Surrogate-model predictions (not first-principles results):

## Ag2ZnSiTe4 (Pmn21), (010) surface
ML-r2SCAN+rVV10 results
ionization potential (IP): 4.91 eV

## melt-quenched amorphous Al<sub>0.83</sub>Hf<sub>0.17</sub>O<sub>0.19</sub>N<sub>0.93</sub>
ML-r2SCAN with HSE06's shift results
remark: a learned potential made the glass; this method failed a lab check
estimated optical band gap (Tauc): 3.72 eV

## NiAl(110) on W2B(101) (CuAl2 structure)
ML-r2SCAN+rVV10 results
remark: this method failed a lab check
separation work: 4.05 J/m2

## Li2SnTeS2 (Cmc21), (100) surface
ML-r2SCAN meta-GGA results
ionization potential (IP): 5.91 eV